A fitted model's guesses for materials that may not exist (not calculations):

KTaO₃/K₀.₅Ag₀.₅Ta₀.₂₅Nb₀.₇₅O₃ heterojunction (substrate: NdScO₃(001)) by an ML model of a dielectric-dependent hybrid + spin-orbit coupling (remark: this method failed a lab check) -> band offset CBM(second layer) − CBM(first layer) -0.53 eV
Ca₀.₅Pb₀.₅SnO₃/LaAlO₃ heterojunction (substrate: Ca₀.₅Pb₀.₅Zr₀.₅Hf₀.₅O₃(001)) by an ML model of a dielectric-dependent hybrid + spin-orbit coupling (remark: this method failed a lab check) -> band offset CBM(second layer) − CBM(first layer) 1.28 eV
KNbO3/LaSc0.75Lu0.25O3 on LaAl0.75Y0.25O3(001) by an ML model of a dielectric-dependent hybrid + spin-orbit coupling (remark: this method failed a lab check) -> band offset CBM(second layer) − CBM(first layer) 3.53 eV
NaTaO₃/Ba₀.₅Sr₀.₅Ti₀.₂₅Ge₀.₇₅O₃ heterojunction (substrate: SrTiO₃(001)) by an ML model of a dielectric-dependent hybrid + spin-orbit coupling (remark: this method failed a lab check) -> band offset CBM(second layer) − CBM(first layer) -0.19 eV
Ca₀.₅Pb₀.₅Zr₀.₅Sn₀.₅O₃/PbSnO₃ heterojunction (substrate: PrScO₃(001)) by an ML model of a dielectric-dependent hybrid + spin-orbit coupling (remark: this method failed a lab check) -> band offset CBM(second layer) − CBM(first layer) -1.71 eV
Ba0.5Ca0.5Hf0.25Ti0.75O3/BaSn0.25Ti0.75O3 on La0.5Y0.5ScO3(001) by an ML model of a dielectric-dependent hybrid + spin-orbit coupling (remark: this method failed a lab check) -> band offset CBM(second layer) − CBM(first layer) -0.10 eV
β-Al0.5Ga1.5O3/β-Al0.25In0.25Ga1.5O3 on β-Al1.5Ga0.5O3(001) by an ML model of a dielectric-dependent hybrid + spin-orbit coupling (remark: this method failed a lab check) -> band offset CBM(second layer) − CBM(first layer) -0.49 eV
β-Al1.25In0.25Ga0.5O3/β-AlIn0.25Ga0.75O3 on β-Ga2O3(001) by an ML model of a dielectric-dependent hybrid + spin-orbit coupling (remark: this method failed a lab check) -> band offset CBM(second layer) − CBM(first layer) -0.12 eV
AgNbO3/PbHf0.25Ge0.75O3 on Ba0.5Sr0.5TiO3(001) by an ML model of a dielectric-dependent hybrid + spin-orbit coupling (remark: this method failed a lab check) -> band offset CBM(second layer) − CBM(first layer) 0.79 eV
SrZr₀.₇₅Sn₀.₂₅O₃/SrSnO₃ heterojunction (substrate: Ba₀.₅Pb₀.₅TiO₃(001)) by an ML model of a dielectric-dependent hybrid + spin-orbit coupling (remark: this method failed a lab check) -> band offset CBM(second layer) − CBM(first layer) -2.05 eV
BaHf₀.₂₅Ti₀.₇₅O₃/LaGa₀.₇₅Sc₀.₂₅O₃ heterojunction (substrate: PrScO₃(001)) by an ML model of a dielectric-dependent hybrid + spin-orbit coupling (remark: this method failed a lab check) -> band offset CBM(second layer) − CBM(first layer) 2.74 eV
β-Al₀.₅In₀.₂₅Ga₁.₂₅O₃/β-AlIn₀.₅Ga₀.₅O₃ heterojunction (substrate: β-Al₀.₂₅Ga₁.₇₅O₃(001)) by an ML model of a dielectric-dependent hybrid + spin-orbit coupling (remark: this method failed a lab check) -> band offset CBM(second layer) − CBM(first layer) -0.08 eV
BaTiO₃/La₀.₅Bi₀.₅Lu₀.₅Y₀.₅O₃ heterojunction (substrate: PbHf₀.₂₅Sn₀.₇₅O₃(001)) by an ML model of a dielectric-dependent hybrid + spin-orbit coupling (remark: this method failed a lab check) -> band offset CBM(second layer) − CBM(first layer) 1.62 eV
La₀.₅Y₀.₅Sc₀.₇₅Lu₀.₂₅O₃/PbZrO₃ heterojunction (substrate: Ba₀.₅Pb₀.₅TiO₃(001)) by an ML model of a dielectric-dependent hybrid + spin-orbit coupling (remark: this method failed a lab check) -> band offset CBM(second layer) − CBM(first layer) -2.51 eV
Sr₀.₅Pb₀.₅TiO₃/Ba₀.₅Sr₀.₅Hf₀.₇₅Ti₀.₂₅O₃ heterojunction (substrate: CaTiO₃(001)) by an ML model of a dielectric-dependent hybrid + spin-orbit coupling (remark: this method failed a lab check) -> band offset CBM(second layer) − CBM(first layer) 0.73 eV
β-Al0.5Ga1.5O3/β-Al1.25Ga0.75O3 on β-Al0.75In0.25GaO3(010) by an ML model of a dielectric-dependent hybrid + spin-orbit coupling (remark: this method failed a lab check) -> band offset CBM(second layer) − CBM(first layer) 0.81 eV
KTaO₃/NaSbO₃ heterojunction (substrate: NdGaO₃(001)) by an ML model of a dielectric-dependent hybrid + spin-orbit coupling (remark: this method failed a lab check) -> band offset CBM(second layer) − CBM(first layer) -0.90 eV
LaAl₀.₇₅Sc₀.₂₅O₃/NaTa₀.₅Sb₀.₅O₃ heterojunction (substrate: AgNbO₃(001)) by an ML model of a dielectric-dependent hybrid + spin-orbit coupling (remark: this method failed a lab check) -> band offset CBM(second layer) − CBM(first layer) -1.29 eV
β-Al₀.₂₅In₀.₂₅Ga₁.₅O₃/β-AlIn₀.₂₅Ga₀.₇₅O₃ heterojunction (substrate: β-Al₀.₇₅Ga₁.₂₅O₃(2̄01)) by an ML model of a dielectric-dependent hybrid + spin-orbit coupling (remark: this method failed a lab check) -> band offset CBM(second layer) − CBM(first layer) 0.54 eV
SrZrO3/Sr0.5Ca0.5SnO3 on YAl0.5Lu0.5O3(001) by an ML model of a dielectric-dependent hybrid + spin-orbit coupling (remark: this method failed a lab check) -> band offset CBM(second layer) − CBM(first layer) -1.32 eV
LaScO3/La0.5Y0.5LuO3 on KNbO3(001) by an ML model of a dielectric-dependent hybrid + spin-orbit coupling (remark: this method failed a lab check) -> band offset CBM(second layer) − CBM(first layer) 0.72 eV
CaHfO3/NaTaO3 on BiScO3(001) by an ML model of a dielectric-dependent hybrid + spin-orbit coupling (remark: this method failed a lab check) -> band offset CBM(second layer) − CBM(first layer) -2.30 eV
PbTiO3/CaZrO3 on KTaO3(001) by an ML model of a dielectric-dependent hybrid + spin-orbit coupling (remark: this method failed a lab check) -> band offset CBM(second layer) − CBM(first layer) 2.30 eV
KTaO₃/NaNbO₃ heterojunction (substrate: PbZrO₃(001)) by an ML model of a dielectric-dependent hybrid + spin-orbit coupling (remark: this method failed a lab check) -> band offset CBM(second layer) − CBM(first layer) -0.50 eV
CaSnO₃/Ba₀.₅Ca₀.₅Sn₀.₇₅Ti₀.₂₅O₃ heterojunction (substrate: KTaO₃(001)) by an ML model of a dielectric-dependent hybrid + spin-orbit coupling (remark: this method failed a lab check) -> band offset CBM(second layer) − CBM(first layer) 0.50 eV
BiScO₃/PbTiO₃ heterojunction (substrate: PbTiO₃(001)) by an ML model of a dielectric-dependent hybrid + spin-orbit coupling (remark: this method failed a lab check) -> band offset CBM(second layer) − CBM(first layer) -0.97 eV
β-Al₀.₇₅Ga₁.₂₅O₃/β-In₀.₂₅Ga₁.₇₅O₃ heterojunction (substrate: β-Al₀.₅In₀.₅GaO₃(010)) by an ML model of a dielectric-dependent hybrid + spin-orbit coupling (remark: this method failed a lab check) -> band offset CBM(second layer) − CBM(first layer) -0.87 eV
β-Al₀.₇₅In₀.₂₅GaO₃/β-Al₁.₂₅Y₀.₇₅O₃ heterojunction (substrate: β-Ga₂O₃(010)) by an ML model of a dielectric-dependent hybrid + spin-orbit coupling (remark: this method failed a lab check) -> band offset CBM(second layer) − CBM(first layer) 1.53 eV
β-Al₀.₅In₀.₂₅Ga₁.₂₅O₃/β-AlGaO₃ heterojunction (substrate: β-AlIn₀.₂₅Ga₀.₇₅O₃(2̄01)) by an ML model of a dielectric-dependent hybrid + spin-orbit coupling (remark: this method failed a lab check) -> band offset CBM(second layer) − CBM(first layer) 0.56 eV
CaSnO3/LaAl0.25Sc0.75O3 on LaScO3(001) by an ML model of a dielectric-dependent hybrid + spin-orbit coupling (remark: this method failed a lab check) -> band offset CBM(second layer) − CBM(first layer) 2.40 eV
BiAlO₃/KNbO₃ heterojunction (substrate: Sr₀.₅Pb₀.₅TiO₃(001)) by an ML model of a dielectric-dependent hybrid + spin-orbit coupling (remark: this method failed a lab check) -> band offset CBM(second layer) − CBM(first layer) -0.32 eV
BiAl₀.₅Sc₀.₅O₃/Ba₀.₅Sr₀.₅TiO₃ heterojunction (substrate: NaTaO₃(001)) by an ML model of a dielectric-dependent hybrid + spin-orbit coupling (remark: this method failed a lab check) -> band offset CBM(second layer) − CBM(first layer) -0.59 eV